{"formula": "Mo2WO(221) surface", "sg": "Fm-3m, no. 225", "xc": "ML-r²SCAN", "surface energy γ [J/m^2]": 2.16}
{"formula": "Sn0.16In0.06S0.78 glass", "xc": "ML-r2SCAN+rVV10", "remark": "a learned potential made the glass", "formation energy per atom [eV/atom]": -0.18}
{"formula": "MgMoO4·H2O", "sg": "P-1, no. 2", "case": "Fe on the Mg site", "xc": "ML-r2SCAN with HSE06 band edges", "remark": "further charges may be stable", "(+/0) level relative to the valence band maximum [eV]": 3.30}
{"formula": "Sb (01-12)–1L MoS2 interface", "xc": "ML-r2SCAN+rVV10 with HSE06 band edges", "remark": "this method failed a lab check", "Schottky barrier to the conduction band [eV]": 0.33}
{"formula": "Cd (10-10)–1L PdSe2 interface", "xc": "ML-r2SCAN+rVV10", "rigid work of separation [J/m^2]": 0.51}
{"formula": "C7H7LiO4", "sg": "R-3m, no. 166", "case": "H–C antisite pair, charge: 0", "xc": "ML-r²SCAN", "formation energy of a close antisite pair [eV]": 0.96}
{"formula": "wurtz-stannite CdCu2SiSe4", "xc": "ML-r2SCAN+rVV10", "electron band mass [m₀]": 0.130}
{"formula": "HfSrO3(111) surface", "sg": "Pm-3m, no. 221", "case": "from the bulk band edges", "xc": "ML-r²SCAN", "ionisation energy [eV]": 4.83}